| crystal | symmetry | case | method | remark | result |
|---|---|---|---|---|---|
| CaMgMn3Si8B48 | Pm | - | ML-r2SCAN | - | predicted band gap 0.06 eV |
| AgIrO3 | Cmcm | - | ML-r²SCAN+rVV10 | - | ΔEf -0.63 eV/atom |
| LaMnSbO6 | P312 | Sb migration by the vacancy mechanism, charge: 2, path: the easiest | ML-HSE06 on a learned potential's paths | - | activation barrier for hopping 2.51 eV |
| Sc2TiRh5B2 | P4/mbm | neutral Rh vacancy, Rh-rich | ML-r2SCAN | - | defect formation enthalpy ΔHf 2.68 eV |
| WRe2C | P-6m2 | - | ML-r2SCAN | - | shear modulus G 200 GPa |
| C7H9AuSe4S2 | P-1 | - | ML-r²SCAN+rVV10 | - | electron effective mass 1.37 mₑ |
| amorphous Zr58Sc42 oxynitride with 10% N | - | - | ML-r²SCAN+rVV10 | a learned potential made the glass | per-atom formation energy -3.50 eV/atom |
| amorphous Na65Ca22Si13 oxide | - | - | ML-r²SCAN+rVV10 | a learned potential made the glass | modulus of elasticity 48.6 GPa |
| SrTi2O5 | C2 | - | ML-r2SCAN | without LO-TO splitting | highest-frequency Γ mode without LO–TO splitting 865 cm⁻¹ |
| Cs4SrGe3As3H9 | P3m1 | - | ML-HSE06 | - | predicted band gap 1.83 eV |
| a-Nb0.9Sr0.1O2.35 in contact with GaN | - | - | ML-r²SCAN with hybrid band edges | a learned potential made the glass; this method failed a lab check | conduction band offset (barrier for electrons) 0.93 eV |
| CsBiCdBr6 | P312 | - | ML-r²SCAN+rVV10 | - | electron effective mass 1.24 mₑ |
| YZrIr | P-62m | - | ML-r2SCAN | - | plasma energy ħω_p 2.77 eV |
| La19.7Si18.2O54N8.1 glass | - | - | ML-r2SCAN | a learned potential made the glass | ΔE_form -3.13 eV/atom |
| GeSiTe glass (atomic ratio Ge:Si:Te = 29:44:27) | - | - | ML-r²SCAN+rVV10 | a learned potential made the glass | per-atom formation energy 0.13 eV/atom |
| CrSb | P63/mmc | (10-10) surface | ML-r²SCAN+rVV10 | - | work function Φ 4.87 eV |
| Pb2YTaO6 | Fm-3m | (100) surface | ML-r2SCAN | - | ionization potential (IP) 5.44 eV |
| LaAgSbSe glass (atomic ratio La:Ag:Sb:Se = 9:5:33:53) | - | - | ML-r2SCAN | a learned potential made the glass | static dielectric constant 28.2 |
| SrCa4P8 | C2/m | Te on P's site | ML-HSE06 | further charges may be stable | (+1/0) CTL above the VBM 1.46 eV |
| In0.625Ga0.375As0.4375P0.5625–In0.5625Al0.25Ga0.1875As heterointerface, pseudomorphic on GaAs(001) | - | - | ML-HSE06 with spin–orbit coupling | this method failed a lab check | CBM of In0.5625Al0.25Ga0.1875As relative to In0.625Ga0.375As0.4375P0.5625 0.02 eV |
| V2GaSn | Fm-3m | - | ML-r2SCAN | - | predicted band gap 0.00 eV |
| GaAg | Pm-3m | - | ML-r2SCAN | - | predicted band gap 0.00 eV |
| SrNbO3 (100) [Pnma] on MoS2 (0001) [R3m] | - | - | ML-r²SCAN+rVV10 | this method failed a lab check | work of separation W_sep 0.98 J m-2 |
| Y4Ga2O9 | Pbcn | - | ML-r2SCAN | - | static dielectric constant ε0 13.7 |